Properties predicted by machine learning for real and hypothetical materials.

Calculations on As/N site exchange in Ga4NAs3 (P-43m) (charge: 0) with ML-r2SCAN+rVV10 yield an energy to exchange two nearby atoms of 1.34 eV.
Calculations on the CaSnO3/Sr0.5Pb0.5Sn0.75Ge0.25O3 interface on a (001) NdGaO3 substrate with an ML model of a dielectric-dependent hybrid with spin–orbit coupling (remark: this method failed a lab check) yield an electron barrier from the first layer into the second of -0.93 eV.